| crystal | symmetry | theory | estimated band gap [eV] |
|---|---|---|---|
| cubic CuLa2Pd6 | No. 225 | ML-HSE06 | 0.00 |